ML PbI2/RhTe2 interface by ML-r2SCAN+rVV10 with HSE06 band edges (remark: this method failed a lab check) -> n-SBH 0.78 eV
monolayer HfS2 on Sc(0001) by ML-r2SCAN+rVV10 with HSE06 band edges (remark: this method failed a lab check) -> n-SBH 0.34 eV
ML WSSe (Se side down)/Tl(0001) interface by ML-r2SCAN+rVV10 with HSE06 band edges (remark: this method failed a lab check) -> n-SBH 0.53 eV
monolayer WSSe (S side down) on graphite by ML-r2SCAN+rVV10 with HSE06 band edges (remark: this method failed a lab check) -> n-SBH 0.49 eV
ML α-In2Se3 (octahedral In down)/Al(100) interface by ML-r2SCAN+rVV10 with HSE06 band edges (remark: this method failed a lab check) -> n-SBH -0.01 eV
monolayer PbI2 on NbSe2 by ML-r2SCAN+rVV10 with HSE06 band edges (remark: this method failed a lab check) -> n-SBH 1.51 eV
ML WSSe (Se side down)/Zr(0001) interface by ML-r2SCAN+rVV10 with HSE06 band edges (remark: this method failed a lab check) -> n-SBH 0.73 eV
ML WSe2/PtTe interface by ML-r2SCAN+rVV10 with HSE06 band edges (remark: this method failed a lab check) -> n-SBH 1.25 eV
monolayer WSi2N4 on Mo(111) by ML-r2SCAN+rVV10 with HSE06 band edges (remark: this method failed a lab check) -> n-SBH 0.26 eV
ML MoTe2/Tl(0001) interface by ML-r2SCAN+rVV10 with HSE06 band edges (remark: this method failed a lab check) -> n-SBH 0.35 eV
ML TiS3/ZrN(100) interface by ML-r2SCAN+rVV10 with HSE06 band edges (remark: this method failed a lab check) -> n-SBH 0.11 eV
ML PtSe2/In(101) interface by ML-r2SCAN+rVV10 with HSE06 band edges (remark: this method failed a lab check) -> n-SBH 0.62 eV